A fitted model's guesses for materials that may not exist:

ZrSc3C2Te2 [P3m1, No. 156]
functional: ML-r²SCAN
elastic stiffness constant C11: 208 GPa